Estimates for ideal, clean interfaces

Task: estimate the surrogate r2SCAN+rVV10 result for Ibam Ti6Ge5(010) covered by Pnma NiGe(101).
Answer: work of separation (WoS) 3.08 J/m2

Q: What does surrogate r2SCAN+rVV10 give for I4/mmm Y2BiO2(101) covered by P6_322 Ni3N(10-11)?
A: The work of separation (WoS) is 2.39 J/m2.

Q: What does surrogate r2SCAN+rVV10 give for F-43m GaP(100) on Fm-3m TmN(100)?
A: The work of separation (WoS) is 1.31 J/m2.

Q: What does surrogate r2SCAN+rVV10 give for P-6m2 WN(10-10) covered by P4/mmm MnPt(101)?
A: The work of separation (WoS) is 2.3 J/m2.

Task: estimate the surrogate r2SCAN+rVV10 result for P-6m2 WC(10-10) on Pa-3 PtP2(100) (remark: this method failed a lab check: work of separation).
Answer: work of separation (WoS) 3.2 J/m2

Task: estimate the surrogate r2SCAN+rVV10 result for P4/mmm FePd(101) on P-3m1 Mg3Sb2(10-11) (remark: this method failed a lab check: work of separation).
Answer: work of separation (WoS) 1.54 J/m2

Task: estimate the surrogate r2SCAN+rVV10 result for Pmc2_1 AlGaN2(010) [wurtzite (10-10)] covered by Pnma Nb2C(100) (remark: this method failed a lab check: work of separation).
Answer: work of separation (WoS) 3.74 J/m2

Q: What does surrogate r2SCAN+rVV10 give for Pt3Sn(111) on top of WO3(010) (monoclinic tungsten trioxide type) (remark: this method failed a lab check: a work of adhesion's change between two substrates)?
A: The interfacial cleavage energy is 0.56 J/m2.

Task: estimate the surrogate r2SCAN+rVV10 result for Fdd2 PtF4(100) covered by Fm-3m AgBr(100).
Answer: work of separation (WoS) 0.86 J/m2

Q: What does surrogate r2SCAN+rVV10 give for C2/m Pt3Si(11-1) covered by Fd-3m MgCu2(111)?
A: The work of separation (WoS) is 3.52 J/m2.

Task: estimate the surrogate r2SCAN+rVV10 result for R-3m Bi2GeTe4(0001) covered by Pnnm Zr2Se(010) (remark: this method failed a lab check: work of separation).
Answer: work of separation (WoS) 1.74 J/m2

Q: What does surrogate r2SCAN+rVV10 give for I4/mmm VNi3(101) covered by Pbcn V2C(111)?
A: The work of separation (WoS) is 5.07 J/m2.

Q: What does surrogate r2SCAN+rVV10 give for P-3m1 Co2AlSi2(0001) covered by I4/m Ti5Te4(100)?
A: The work of separation (WoS) is 0.78 J/m2.

Q: What does surrogate r2SCAN+rVV10 give for Fd-3m Ca2Ta2O7(110) on R-3m RbSmO2(10-14)?
A: The work of separation (WoS) is 0.91 J/m2.

Task: estimate the surrogate r2SCAN+rVV10 result for I4/mcm Ir3Si(110) covered by Im-3m V(110).
Answer: work of separation (WoS) 6.59 J/m2

Task: estimate the surrogate r2SCAN+rVV10 result for Fm-3m Cs2ZrCl6(110) covered by F-43m SiC(110).
Answer: work of separation (WoS) 0.69 J/m2